Estimates from a network trained on simulations for possibly hypothetical materials (not first-principles results):

ML-HSE run on rhombohedral CaLa2GeO6 (space group R-3, #148) finished: electronic contribution to the dielectric constant = 4.04
ML-r²SCANh run on monoclinic Sr16RuSi7O32 (space group C2/m, #12) finished: electronic contribution to the dielectric constant = 3.18
ML-r²SCAN run on monoclinic PdIr2S4 (space group P21/c, #14) finished: electronic contribution to the dielectric constant = 16.3
ML-r²SCAN run on monoclinic Sc4Se3SCl4 (space group P21/m, #11) finished: high-frequency dielectric constant ε∞ (r2SCAN) = 5.32